Estimates, from a fitted model

Columns: ML-estimated Debye temperature θ_D [K]; ML-estimated formation enthalpy [eV per atom]; ML-estimated average volume per atom [Å³]
LuTlRu4 230, -0.06, 16.82
Hf1 Rh2 300, -0.74, 15.79
Cs1 Fe2 Rh2 190, 0.01, 20.5
ScPPt 340, -1.32, 15.72
Ni2 Si1 V1 330, -0.45, 11.58
BaNdCuTe3 180, -1.43, 31.7
C1 Er1 Re2 Si1 320, -0.50, 15.08
Ni0.82Co0.18S2 430, -0.43, 15.37
Hf3H 250, -0.28, 17.38
MgGeAs2 (magnesium germanium diarsenide) 300, -0.34, 24.3
Pr(Si3Ru)4 540, -0.48, 14.85
Al2 Ca1 Pd2 290, -0.80, 18.64
Cu4 Li1 Lu1 260, -0.20, 14.61
Ca1 Cr1 O1 P1 420, -1.90, 14.96
Bi9 C9 I8 Zr1 120, 0.24, 30.5
Au7 Ir1 170, 0.12, 16.52